1. Zr2Pd on 4H-SiC(000-1): ML-r2SCAN meta-GGA interfacial energy 1.01 J/m2
2. tetragonal DyZnAsO (101) surface in No. 129, from the bulk band edges: ML-r2SCAN meta-GGA (remark: 4f levels left out) E_vac − E_VBM 3.86 eV
3. monoclinic ordered ThSn₀.₇₅Si₀.₂₅ in No. 11, (Sn_Si + Si_Sn) defect complex, charge: 0: ML-r2SCAN meta-GGA swap energy ΔE_swap for two nearby atoms -0.03 eV
4. 38.9Al₂O₃-41.3SrO-19.8Y₂O₃ glass (mol%): ML-r2SCAN+rVV10 (remark: a learned potential made the glass) material density 4.00 g/cc
5. GaAs/Al₀.₃₁₂₅Ga₀.₆₈₇₅As₀.₆₂₅P₀.₃₇₅ heterojunction, pseudomorphic on GaAs(001): ML-HSE06 with spin–orbit coupling (remark: this method failed a lab check) valence band offset (GaAs relative to Al₀.₃₁₂₅Ga₀.₆₈₇₅As₀.₆₂₅P₀.₃₇₅) 0.30 eV
6. cubic TiTaCr₄ in No. 216: ML-r2SCAN meta-GGA incompressibility 240 GPa
7. Ba8Mn6BiPdN8 in Pm, Mn and Pd on each other's sites, charge: 0: ML-r2SCAN meta-GGA swap energy ΔE_swap for two nearby atoms 1.42 eV
8. 1L-PtSe₂ in contact with TiN (100): ML-r2SCAN+rVV10 work of adhesion W_adh for rigid separation 1.02 J/m2
9. Co2MnSe4 in I41/acd, Se migration by the vacancy mechanism, charge: -2, path: the easiest: ML-HSE06 on a learned potential's paths activation barrier for hopping 1.44 eV
10. orthorhombic V₁₅RhB₁₆ (110) surface in No. 25: ML-r2SCAN meta-GGA work function φ 4.56 eV
11. La14Mn3Rh15 in P-4c2: ML-r2SCAN meta-GGA ħω_p 2.16 eV
12. 1L-BiOI in contact with CoSi₂ (110): ML-r2SCAN+rVV10 work of adhesion W_adh for rigid separation 0.32 J/m2
13. Cs2HgV2O7 in Pnma: ML-r2SCAN meta-GGA CBM effective mass 6.5 mₑ
14. amorphous As29Si14S41Ge16: ML-r2SCAN+D3 (remark: a learned potential made the glass) estimated gap without tail states 1.84 eV
15. P3̄m1 MgCl₂ (0001)/Pnma YF₃ (010) junction: ML-r2SCAN+rVV10 with HSE06 band edges valence band offset (MgCl₂ relative to YF₃) 1.79 eV
16. GeO₂ (0001) (quartz type) covered by CuZn (110): ML-r2SCAN+rVV10 (remark: this method failed a lab check) W_sep 0.34 J/m2
17. triclinic ordered K₀.₅Rb₂.₅F₄ in No. 1: ML-r2SCAN meta-GGA CBM effective mass 11.0 mₑ
18. BaY on amorphous Al2O3: ML-r2SCAN meta-GGA (remark: a learned potential made the glass) work of adhesion W_ad for rigid separation 2.60 J/m2
19. cubic GaB₂₆As₂₇ in No. 216: ML-r2SCAN+rVV10 shear modulus G 131 GPa
20. Ta2B on AlGaN2(0001): ML-r2SCAN with HSE06 band edges (remark: this method failed a lab check) n-SBH 1.06 eV
21. orthorhombic W₅Mn (010) surface in No. 65: an ML model of the study of adsorption in HSE06 (starting from r2SCAN's structures) H adsorption energy (HSE06) -0.99 eV
22. BiAuTe in C2/m, (100) surface: an ML model of the study of adsorption in HSE06 (starting from r2SCAN's structures) CO adsorption energy (HSE06) -0.02 eV
23. trigonal Fr₂LiBiBr₆ in No. 156: ML-r2SCAN+rVV10 effective mass of holes 2.19 mₑ
24. monoclinic PbNbF₇ in No. 11: ML-r2SCAN meta-GGA estimated E_gap 4.75 eV
25. 52.4Al₂O₃-38.7SiO₂-8.9Sc₂O₃ glass (mol%): ML-r2SCAN meta-GGA (remark: a learned potential made the glass) energy of formation per atom -3.13 eV atom⁻¹
26. 66.7HfO₂-21.2Al₂O₃-12.1ZrO₂ glass (mol%): ML-r2SCAN+rVV10 (remark: a learned potential made the glass) material density 7.32 g/cc
27. hexagonal AcInY (202̄3) surface in No. 186: ML-r2SCAN+rVV10 E_surf 1.08 J/m2
28. AlAs₀.₄₃₇₅Sb₀.₅₆₂₅/In₀.₈₇₅Ga₀.₁₂₅As₀.₈₇₅P₀.₁₂₅ heterojunction, pseudomorphic on InP(001): ML-HSE06 with spin–orbit coupling (remark: this method failed a lab check) valence band offset (AlAs₀.₄₃₇₅Sb₀.₅₆₂₅ relative to In₀.₈₇₅Ga₀.₁₂₅As₀.₈₇₅P₀.₁₂₅) 0.01 eV
29. rhombohedral ordered Mg₀.₅Zn₀.₅Te in No. 160, Al replacing Mg (Al_Mg), in the growth that favours it most: ML-r2SCAN+rVV10 with HSE06 band edges (remark: further charges may be stable) defect formation energy at mid-gap -0.04 eV
30. Sr2MgSnS5 in Cmc21: ML-r2SCAN meta-GGA incompressibility 43.0 GPa
31. Tc3Ru on amorphous ZrO2: ML-r2SCAN meta-GGA (remark: a learned potential made the glass; this method failed a lab check) effective metal work function 4.28 eV
32. orthorhombic Mg₃BeH₂N₂ in No. 24: ML-r2SCAN meta-GGA (remark: without LO-TO splitting) top zone-centre optical mode 1403 cm⁻¹